Approximate values from a learned model for materials that may not exist.

[ML-r2SCAN+rVV10] YI2Cl [C2/m]: hole eff. mass = 1.23 m_e
[ML-r2SCAN+U] RhClO2 [P2/c]: hole eff. mass = 1.48 m_e
[ML-r2SCAN] Li8PuSc2Se9 [I-4c2]: hole eff. mass = 1.47 m_e
[ML-r2SCAN] Sc4Ti4TeO16 [P-1]: hole eff. mass = 5.4 m_e
[ML-r2SCAN] Ba3MgSi8O8N8 [P1]: hole eff. mass = 3.3 m_e
[ML-r2SCAN+U] SrLaMnNbO6 [Pc]: hole eff. mass = 9.2 m_e
[ML-r2SCAN+rVV10] Ga2Te5 [C2/m]: hole eff. mass = 0.43 m_e
[ML-r2SCAN+rVV10] Ga3CoH12O12 [R-3]: hole eff. mass = 19.5 m_e
[ML-r2SCAN+rVV10] Rb2MgCaBr6 [P21/c]: hole eff. mass = 4.8 m_e
[ML-r2SCAN+rVV10] KPrCdTe3 [Cmcm]: hole eff. mass = 0.57 m_e
[ML-r2SCAN] BaNb2NiP2O13 [R3c]: hole eff. mass = 4.3 m_e
[ML-r2SCAN] K4LuSbAtF9 [P1]: hole eff. mass = 6.8 m_e
[ML-r2SCAN+rVV10] Ba11GaSb9 [Iba2]: hole eff. mass = 0.65 m_e
[ML-r2SCAN+rVV10] Sn10Ge5O12F8 [Cmm2]: hole eff. mass = 2.12 m_e
[ML-r2SCAN+rVV10] Rb2ZnTe2 [Ibam]: hole eff. mass = 1.95 m_e
[ML-r2SCAN+U] Ba7Bi4O [C2/m]: hole eff. mass = 2.05 m_e